Ca23AgW8O48 (Cmc21) by ML-r²SCAN+rVV10, without spin-orbit coupling, averaged at 300 K, over all directions → mean hole mass 14.3 mₑ
Sr3LaWN5 (P21) by ML-r2SCAN meta-GGA → hole mass 4.1 m_e
Rb$_3$PdO$_2$ (Pnnm) by ML-r²SCAN+rVV10 → hole mass 12.1 m_e
MnPuF$_6$ (Fm-3m) by ML-r²SCAN+U+rVV10 → hole mass 5.5 m_e
Tl$_2$CaUSe$_4$ (P2/m) by ML-r²SCAN+rVV10 → hole mass 1.25 m_e
KGa$_5$Te$_8$ (P2) by ML-r²SCAN+rVV10 → hole mass 0.68 m_e
Sr$_2$SbF (Pmmn) by ML-r2SCAN meta-GGA → hole mass 0.42 m_e
K$_2$SnBi$_8$Se$_{14}$ (C2/m) by ML-r2SCAN meta-GGA → hole mass 0.95 m_e
Ca$_2$HfVO$_6$ (P2$_1$/c) by ML-r²SCAN+U → hole mass 6.8 m_e
Sb$_2$Se$_2$S (P6$_3$mc) by ML-r²SCAN+rVV10 → hole mass 0.40 m_e
Eu(OH)Br (C2/m) by ML-r2SCAN meta-GGA → hole mass 31.3 m_e
Rb2PbPaSe4 (P2/m) by ML-r²SCAN+rVV10, without spin-orbit coupling, averaged at 300 K, over all directions → mean hole mass 4.4 mₑ